{"compound": "perovskite gadolinium orthogallate (100)/trigonal silica(01-11) heterointerface", "method": "ML-r2SCAN+rVV10 with HSE06 band edges", "remark": "4f levels left out", "VBM of GdGaO3 relative to SiO2 [eV]": 0.95}